These calculated values have been blurred a little, so none is exact.

As for the H–Ag complex (H<sub>i</sub>–Ag<sub>Si</sub>) in diamond cubic Si (remark: at or just beyond a band edge in HSE06), the double acceptor level (-2/-1) above E<sub>v</sub> with approximate r2SCAN comes out at 0.93 eV.
With exchange and correlation described by approximate r²SCAN (VASP, relaxed, k points: 6, spin orbit: False), the electron injection barrier shift for a-Ni<sub>0.50</sub>Si<sub>0.50</sub>/Si interface model 4 with Sb_Si in plane 5 (site 3, 4 Si in the first shell) is -1.26 eV.
Within the approximate r²SCAN (VASP, relaxed, k points: 4) approximation, the energy of segregation from the bulk for B in a void of the film (site 2, with 1 Ti and 2 Si as neighbours) at a contact of amorphous Ti0.50Si0.50 on Si, sample 4 takes the value about -0.9 eV.
The approximate HSE06 functional places the binding energy (isolated defects minus complex) for neutral defects for the H–Zn complex (H<sub>i</sub>–Zn<sub>Si</sub>) in diamond cubic Si (Fd-3m, No. 227) at 1.99 eV.
Based on approximate HSE06, the donor level (0/+1) above E<sub>v</sub> for C on Si's site next to interstitial H in 4H-SiC (P63mc) is estimated at about 1.05 eV.
The table lists the approximate r²SCAN+rVV10 with HSE06 band edges valence band discontinuity ΔE<sub>v</sub> (positive if higher in phosphorene) for MoSe2 on phosphorene (remark: this method failed a lab check: barrier for holes) as 0.68 eV.
Turning to the arsenic impurity in a cavity of the amorphous Ti<sub>0.50</sub>Si<sub>0.50</sub> overlayer at its contact with the silicon substrate (site 3, neighbouring 2 Ti and 6 Si, sample 6), the approximate r²SCAN (VASP, unrelaxed) energy of segregation from the bulk amounts to about 3.1 eV.
The binding energy (isolated defects minus complex) for (Ga<sub>Mg</sub>-Ga<sub>Mg</sub>)[-2] formed from Ga<sub>Mg</sub>[-1] + Ga<sub>Mg</sub>[-1] that approximate r2SCAN assigns to Ga on Mg's site next to Ga on Mg's site in MgO (Fm-3m) is 0.30 eV.
Method: approximate r2SCAN; property: upper limit of the migration energy for three-dimensional diffusion; structure: diffusion of interstitial Ge in Al<sub>2</sub>O<sub>3</sub> (R-3c, No. 167, corundum, neutral charge state); value: 2.31 eV.
For the binding energy (isolated defects minus complex) for n-type limit, E<sub>F</sub> = E<sub>c</sub> of the Si–O complex (Si<sub>Al</sub>–O<sub>As</sub>) in B3 AlAs, approximate HSE06 yields 0.9 eV.
For reference, the approximate r2SCAN metastable acceptor level (-1/0) above E<sub>v</sub> for the O–Nb complex (O<sub>i</sub>–Nb<sub>Hf</sub>) in monoclinic HfO<sub>2</sub> is 0.7 eV.
The approximate r²SCAN+rVV10 with HSE06 band edges data give the Schottky barrier to the conduction band for the PtSn<sub>2</sub> (110) (Fm-3m)/ZnS (110) (F-43m) interface (remark: this method failed a lab check: a barrier's change between two metals on one substrate) as about 1.9 eV.
For reference, the approximate r2SCAN double acceptor level (-2/-1) above E<sub>v</sub> for the Ta–C complex (Ta<sub>Zr</sub>–C<sub>O</sub>) in monoclinic ZrO<sub>2</sub> (P2<sub>1</sub>/c, No. 14) (remark: at or just beyond a band edge in HSE06) is 4.69 eV.
The acceptor level (-1/0) above E<sub>v</sub> for the O–O complex (O<sub>N</sub>–O<sub>N</sub>) in sinoite (Si<sub>2</sub>N<sub>2</sub>O) (remark: the host may rearrange around O_N–O_N(0); the host may rearrange around O_N–O_N(-1)), according to approximate PBE0, is 4.89 eV.
The approximate r²SCAN+rVV10 prediction for the work of separation of the NiGe (001) (Pnma)/NdHg (100) (Pm-3m) interface is about 2.84 J/m².
Based on approximate HSE06+SOC, the valence band discontinuity ΔE<sub>v</sub> (positive if higher in AlP<sub>0.625</sub>Sb<sub>0.375</sub>) for the interface of AlP<sub>0.625</sub>Sb<sub>0.375</sub> with In<sub>0.625</sub>Al<sub>0.375</sub>P, pseudomorphic on In<sub>0.125</sub>Al<sub>0.875</sub>As(001) is estimated at about 0.4 eV.
Approximate HSE06 predicts the migration energy barrier along the [0 0 1] direction for Ge migration by the interstitial mechanism in Si3N4 (P63/m, β-phase, charge 0) to be 0.1 eV.
